Rough figures, taken from calculations and perturbed at random

The C_O-C_O complex in monoclinic HfO2 was studied in approximate HSE06 (remark: C_O–C_O(+4) has rearranged away from the named sites; a level of C_O–C_O may be missing), where its transition level below conduction band (+4/+2) equals 3.66 eV. Within approximate HSE06, a nearest-neighbor pair of Pt at a Si site and N at a Si site in silicon is found to have an energy gain upon N_Si(+1) + Pt_Si(0) → N_Si–Pt_Si(+1) of 1.33 eV.